Estimated by a model fitted to DFT

Crystal & Symmetry & System & Method & Association energy for (Zn$_{Si}$-C$_{i}$)′ formed from Zn$_{Si}$′′ + C$_{i}^{•}$ (> 0 is attractive) [eV] \\
\hline
4H-SiC & P63mc & Zn on Si's site next to interstitial C & ML-HSE06 & 1.93 \\